{"compound": "Nb2Pd3Se8", "space_group": "No. 55", "system": "Ti_Nb, growth conditions giving the lowest defect formation energy", "method": "ML-r2SCAN with HSE06 band edges", "remark": "further charges may be stable", "formation energy with Fermi level at valence band top (charge -1) [eV]": 0.90}